Q: What does ML-r²SCAN with HSE06 band edges give for sulfur at the antimony position in ScNiSb in No. 216 (remark: further charges may be stable)?
A: The (0/−) level relative to the valence band maximum is 0.48 eV.

Task: estimate the ML-HSE06 result for antimony at the tin position in SnS₂ in No. 14 (remark: further charges may be stable).
Answer: (0/−) level relative to the valence band maximum 2.00 eV

Q: What does ML-r²SCAN with HSE06 band edges give for carbon at the phosphorus position in chalcopyrite BeSiP₂ (remark: further charges may be stable)?
A: The (0/−) level relative to the valence band maximum is 0.08 eV.

Q: What does ML-HSE06 give for interstitial hydrogen in Ta₂Pd₃Se₈ in No. 55 (remark: further charges may be stable)?
A: The (0/−) level relative to the valence band maximum is 1.13 eV.

Q: What does ML-DD-RSH-CAM give for a magnesium-on-arsenic antisite in Ra₂MgAs₂ in No. 72 (remark: further charges may be stable)?
A: The (0/−) level relative to the valence band maximum is 1.39 eV.

Q: What does ML-r²SCAN+rVV10 with HSE06 band edges give for C on Sb's site in NaCaSb in P-1 (remark: further charges may be stable)?
A: The (0/−) level relative to the valence band maximum is 0.86 eV.

Q: What does ML-DD-RSH-CAM give for Si vacancy in MgSiO3 in Pmma (remark: further charges may be stable)?
A: The (0/−) level relative to the valence band maximum is 4.04 eV.

Task: estimate the ML-HSE06 result for chlorine at the sulfur position in CdInAg₂GeSeS₄ in No. 2 (remark: further charges may be stable).
Answer: (0/−) level relative to the valence band maximum 1.27 eV

Q: What does ML-r²SCAN with HSE06 band edges give for tin at the niobium position in Sr₂NbN₃ in No. 15 (remark: further charges may be stable)?
A: The (0/−) level relative to the valence band maximum is 0.96 eV.

Q: What does ML-r²SCAN+rVV10 with HSE06 band edges give for a sulfur-site vacancy in Rb₂Ca₃S₄ in No. 194 (remark: further charges may be stable)?
A: The (0/−) level relative to the valence band maximum is 3.74 eV.

Task: estimate the ML-HSE06 result for indium at the oxygen position in bodieite (Bi₂(SO₄)(TeO₃)₂) (remark: further charges may be stable).
Answer: (0/−) level relative to the valence band maximum 3.15 eV

Q: What does ML-r²SCAN+rVV10 with HSE06 band edges give for a lanthanum-site vacancy in La₃Au₃Bi₄ in No. 220 (remark: further charges may be stable)?
A: The (0/−) level relative to the valence band maximum is 0.08 eV.

Task: estimate the ML-r²SCAN+rVV10 with HSE06 band edges result for O vacancy in PtO2N2 in R-3m (remark: further charges may be stable).
Answer: (0/−) level relative to the valence band maximum 2.30 eV

Task: estimate the ML-r²SCAN+rVV10 with HSE06 band edges result for Cl on O's site in SnHPO4 in P21/c (remark: further charges may be stable).
Answer: (0/−) level relative to the valence band maximum 2.50 eV

Q: What does ML-HSE06 give for carbon at the nitrogen position in Mg₃N₂ in No. 206 (remark: further charges may be stable)?
A: The (0/−) level relative to the valence band maximum is 1.64 eV.

Q: What does ML-DD-RSH-CAM give for fluorine at the sulfur position in BaS₃ in No. 113 (remark: further charges may be stable)?
A: The (0/−) level relative to the valence band maximum is 1.03 eV.